| Compound | Space group | System | Functional | Remark | Result |
|---|---|---|---|---|---|
| Ba2InAsTe5 | Cmc21 | - | ML-DFT-r2SCAN | - | electronic dielectric permittivity εel (r2SCAN meta-GGA) 10.5 |
| Ta3Fe/a-ZrO2 stack | - | - | ML-DFT-r2SCAN | a learned potential made the glass | work of separation with slabs frozen at the interface geometry 3.69 J/m2 |
| a-Ge25S26Sb12Te37 | - | - | ML-r2SCAN+rVV10 | a learned potential made the glass | formation energy per atom -0.08 eV/atom |
| Sc2HfPt3SnSb2 | P-4m2 | - | ML-r2SCAN+rVV10 | - | G-modulus 63 GPa |
| amorphous N oxynitride with 29% N | - | - | ML-r2SCAN+rVV10 | a learned potential made the glass | formation energy per atom -0.80 eV/atom |
| (0 1 -1)-oriented AuC2NH2Br surface | P-1 | from the bulk band edges | ML-DFT-HSE06 | - | VBM depth below vacuum 6.61 eV |
| BaZrO3 | I4/mcm | Nb incorporated on the Zr sublattice | ML-DFT-HSE06 | further charges may be stable | (0/-) charge transition level above the VBM 4.33 eV |
| BaNb8O14 | Pbam | - | ML-PBE0 | - | electronic part of the relative permittivity (εel) 8.8 |
| Pd3Sb on amorphous HfO2 | - | - | ML-DFT-r2SCAN | a learned potential made the glass; this method failed a lab check | eWF 4.64 eV |
| amorphous Tm0.8Ti0.2O1.6 on Ge | - | - | ML-r2SCAN with hybrid band edges | a learned potential made the glass; this method failed a lab check; 4f levels left out | electron injection barrier 2.48 eV |
| Al0.1875Ga0.8125As0.875P0.125/Al0.5Ga0.5As0.625Sb0.375 interface, coherently strained to (001)-oriented Al0.9375Ga0.0625As | - | - | ML-HSE06 + SOC | this method failed a lab check | conduction band offset (Al0.5Ga0.5As0.625Sb0.375 relative to Al0.1875Ga0.8125As0.875P0.125) 0.13 eV |
| monolayer WSe2/W(110) | - | - | ML-r2SCAN+rVV10 with HSE06 band edges | this method failed a lab check | n-SBH 0.77 eV |
| Na2Lu2Si3O10 | C2 | - | ML-DFT-r2SCAN | - | average electron effective mass 0.48 m_0 |
| Sn2(PO4)Cl | Cmcm | - | ML-r2SCAN+rVV10 | - | bulk elastic modulus 38.3 GPa |
| LiZnRhF6 | P312 | - | ML-DFT-r2SCAN | - | predicted band gap Eg 2.50 eV |
| amorphous Si60La31Sc9 oxide | - | - | ML-DFT-HSE06 | a learned potential made the glass | predicted band gap including tail states 5.80 eV |
| Ca2CuBr6 | C2/m | - | ML-DFT-r2SCAN | - | average electron effective mass 9.8 m_0 |
| InxGa1−xAs (x = 0.9375)/In0.5625Al0.3125Ga0.125As0.8125Sb0.1875 interface, coherently strained to (110)-oriented Ge | - | - | ML-HSE06 + SOC | this method failed a lab check | valence band offset (In0.9375Ga0.0625As relative to In0.5625Al0.3125Ga0.125As0.8125Sb0.1875) 0.00 eV |
| a-Nb0.56Te0.44O2.28 | - | - | ML-r2SCAN+rVV10 | a learned potential made the glass | formation energy per atom -2.14 eV/atom |
| BaMg9Ga2Si7 | Cmmm | - | ML-DFT-r2SCAN | - | plasma energy 2.63 eV |
| Nb3B4 | Immm | - | ML-DFT-r2SCAN | - | mean linear CTE at 300 K 5.2 ppm/°C |
| Sn3As2 | P-4m2 | - | ML-DFT (LDA) | - | bulk elastic modulus 51.1 GPa |
| SrMgGaCl7 | P63/mmc | temperature: 300 | ML-DFT-r2SCAN | - | isotropic average of the lattice thermal conductivity tensor at 300 K without isotopic disorder (phonon Boltzmann equation, r2SCAN meta-GGA) 0.70 W/m·K |
| a-Ge48S24Se12Si16 | - | - | ML-r2SCAN+D3 | a learned potential made the glass | predicted bandgap energy with band tails omitted 1.42 eV |
| CaInN | P4/nmm | (111) surface | ML-DFT-r2SCAN | - | vacuum work function 3.57 eV |
| Y3IrAuAl2Sn2 | Amm2 | - | ML-DFT-r2SCAN | - | formation enthalpy -0.89 eV/atom |
| monolayer PtSe2 on RhTe2 | - | - | ML-r2SCAN+rVV10 with HSE06 band edges | this method failed a lab check | n-SBH 0.83 eV |
| CsBa2Cl5 | I4/mcm | - | ML-r2SCAN+rVV10 | without LO-TO splitting | highest-frequency Γ mode without LO–TO splitting 207 1/cm |
| Zn15Ge | P-6m2 | - | ML-r2SCAN+rVV10, from the Fermi surface | - | mean plasma energy ħω_p 7.51 eV |
| Sr2CuCo4Ga3 | P-6 | - | ML-DFT-r2SCAN | - | plasma energy 2.31 eV |
| (2 3 0)-oriented CsRbTe5 surface | Pbam | - | ML-r2SCAN+rVV10 | - | VBM depth below vacuum 4.01 eV |
| CsBiSiO4 | P21/m | - | ML-DFT-PBEsol | - | bulk elastic modulus 25.9 GPa |